1. RbAgMgS2 (Cmme): ML-G0W0 with spin-orbit coupling predicted energy gap 3.87 eV
2. HfPb3Al2(PO4)6 (P1): ML-HSE predicted energy gap 4.74 eV
3. CsPrCr2Se5 (Pnma): ML-HSE (remark: 4f levels left out) predicted energy gap 1.26 eV
4. TbIn3N4 (Cm): ML-HSE (remark: 4f levels left out) predicted energy gap 1.31 eV
5. Li2Ca3(P2O7)2 (P-1): ML-HSE predicted energy gap 7.50 eV
6. Ni9Sc2O12 (P-3m1): ML-HSE predicted energy gap 4.55 eV
7. KZn2InTe4 (I-42m): an ML model of an optimally tuned hybrid with spin-orbit coupling predicted energy gap 1.89 eV
8. Rb2KSbCl6 (Fm-3m): ML-HSE predicted energy gap 4.08 eV
9. YZnAgSe2S (P3m1): ML-HSE predicted energy gap 2.17 eV
10. phosphorus pentafluoride (I4/m): ML-HSE predicted energy gap 9.74 eV
11. Cs2K2RbCa2Cl9 (P-6m2): ML-HSE predicted energy gap 6.25 eV
12. BaY2Sc2O7 (R32): ML-HSE predicted energy gap 5.19 eV
13. Cs24Cr7MoO28 (P1): ML-HSE predicted energy gap 2.30 eV
14. Ba4Tl2O6Te (I4/mmm): ML-HSE predicted energy gap 0.00 eV
15. Ba4CaO5 (R-3m): ML-DD-RSH-CAM with spin-orbit coupling predicted energy gap 4.76 eV
16. Na2SrNpAgHgCl12 (P2/m): ML-HSE predicted energy gap 1.16 eV
17. LiCaFeN2 (C2/m): ML-HSE predicted energy gap 2.14 eV
18. Ba4Pb3BiO12 (P2/m): ML-HSE predicted energy gap 0.00 eV
19. AuVO2(TeO4)·3H2O (P2_1): ML-HSE predicted energy gap 3.63 eV
20. Cs2WF6 (P-3m1): ML-HSE predicted energy gap 2.07 eV
21. Ga2Si2Sn4O13 (C2/c): ML-HSE predicted energy gap 3.25 eV
22. Nd2MoO6 (P2_12_12_1): ML-HSE (remark: 4f levels left out) predicted energy gap 4.16 eV
23. CsBaVO4 (P2_1/m): ML-HSE predicted energy gap 5.67 eV
24. Sr6Mg11F34 (P-1): ML-HSE predicted energy gap 9.17 eV